{"formula": "K2CuTaS4", "sg": "Fddd, #70", "case": "at 300 kelvin", "xc": "ML-r²SCAN+rVV10", "frequency below which heat is carried (90%) [cm-1]": 129}
{"formula": "RbLi3(O2)2", "sg": "C2/m", "case": "at 300 K", "xc": "ML-DFT (r2SCAN)", "frequency below which heat is carried (90%) [cm-1]": 286}
{"formula": "Hg6CuCaO8", "sg": "P-1, #2", "case": "at 300 kelvin", "xc": "ML-r²SCAN+U", "frequency below which heat is carried (90%) [cm-1]": 155}
{"formula": "PtSeS", "sg": "P213, #198", "case": "at 300 kelvin", "xc": "ML-DFT (r2SCAN)", "frequency below which heat is carried (90%) [cm-1]": 91}
{"formula": "Na2Zn6Te6Se", "sg": "Cm, #8", "case": "at 300 kelvin", "xc": "ML-DFT (r2SCAN)", "frequency below which heat is carried (90%) [cm-1]": 75}
{"formula": "Sr2BeTe3", "sg": "P-3m1", "case": "at 300 K", "xc": "ML-r²SCAN+rVV10", "frequency below which heat is carried (90%) [cm-1]": 90}
{"formula": "NdTbP2S6", "sg": "P-1, #2", "case": "at 300 kelvin", "xc": "ML-DFT (r2SCAN)", "frequency below which heat is carried (90%) [cm-1]": 81}
{"formula": "Li2BCrO4F3", "sg": "P-1, #2", "case": "at 300 kelvin", "xc": "ML-DFT (r2SCAN)", "frequency below which heat is carried (90%) [cm-1]": 259}
{"formula": "NdAu3Fe4O12", "sg": "Im-3", "case": "at 300 K", "xc": "ML-r²SCAN+U", "frequency below which heat is carried (90%) [cm-1]": 165}
{"formula": "Ba3Y3Sn3Pb3Se11S", "sg": "P1, #1", "case": "at 300 kelvin", "xc": "ML-DFT (r2SCAN)", "frequency below which heat is carried (90%) [cm-1]": 99}
{"formula": "As2IrO6", "sg": "Pc", "case": "at 300 K", "xc": "ML-DFT (r2SCAN)", "frequency below which heat is carried (90%) [cm-1]": 146}
{"formula": "NaSbTeO6", "sg": "P-31c, #163", "case": "at 300 kelvin", "xc": "ML-DFT (r2SCAN)", "frequency below which heat is carried (90%) [cm-1]": 208}
{"formula": "AgIn3P2Te2", "sg": "P-4m2, #115", "case": "at 300 kelvin", "xc": "ML-r²SCAN+rVV10", "frequency below which heat is carried (90%) [cm-1]": 98}
{"formula": "Al2WO6", "sg": "P2/c, #13", "case": "at 300 kelvin", "xc": "ML-DFT (r2SCAN)", "frequency below which heat is carried (90%) [cm-1]": 222}
{"formula": "CrFeWO7", "sg": "R-3c, #167", "case": "at 300 kelvin", "xc": "ML-r²SCAN+U", "frequency below which heat is carried (90%) [cm-1]": 217}